# Predictions of a model fitted to DFT for known or invented materials

With ML-r2SCAN meta-GGA, we obtain for InTcHf₂ [Fm3̄m, #225] an average sound speed v_avg of 2.25 km/s.
With ML-r2SCAN meta-GGA, we obtain for La₃Ge₂Si₄ [C2/m, #12] an absorptive part of the interband relative permittivity at 1.5 eV of 25.6.
Calculations on Li9PaMn9Sb8 [Pmna] with ML-r2SCAN meta-GGA yield an average volume per atom of 19.5 Å³ per atom.
Calculations on ordered Ta₀.₅Nb₀.₅Al₂O₆ [R3̄m, #166] with ML-r2SCAN meta-GGA yield a net spin moment of 0.048 μ_B/atom.
Calculations on Cd2H3Cl [P-3m1] with ML-r2SCAN meta-GGA yield a predicted volume deformation potential of the minimum direct band gap of -1.55 eV.
With ML-HSE06 hybrid DFT, we obtain for NbTa₂I₃Cl₆O₃ [P1̄, #2] a predicted smallest direct band-gap energy E_g,dir of 1.86 eV.
With ML-r2SCAN meta-GGA, we obtain for Ga₅AgRh₄ [P4/mmm, #123] a 450 nm reflectance of 47.7 %.
With ML-r2SCAN+rVV10 shifted to the HSE06 gap, we obtain for Cd₂TlCsI₄ [I222, #23] a birefringence at a wavelength of 589 nm of 0.081.
With ML-r2SCAN meta-GGA, we obtain for Al₁₄GaAg [Amm2, #38] a 450 nm reflectance of 89.4 %.
With ML-r2SCAN+rVV10, we obtain for MgBiSrSbO₆ [R3, #146] a cohesive energy of 4.87 eV atom⁻¹.
With ML-r2SCAN+rVV10, we obtain for a-B₀.₇₇Ba₀.₁₄W₀.₀₉O₁.₅₆₅ (remark: a learned potential made the glass) a mean cationic coordination number ⟨CN⟩ of 4.18.
With ML-r2SCAN shifted to the HSE06 gap, we obtain for WPd₃SnNb₄O₂₁ [I4̄2d, #122] a long-wavelength refractive-index anisotropy of 0.092.
Calculations on WNi₃O₆ [R3, #146] with ML-r2SCAN+U yield a maximum sphere-projected spin moment of 1.69 μB.
With ML-r2SCAN+rVV10, we obtain for V₂AgTe₄ [Pm, #6] a net spin moment of 0.421 μ_B/atom.
With ML-optB86b-vdW, we obtain for HfAcTe4 [P-3m1] a net spin moment of 0.000 μ_B/atom.
With ML-r2SCAN meta-GGA, we obtain for CoSr₃O₄ [I4̄3m, #217] a largest site-resolved magnetic moment of 2.48 μB.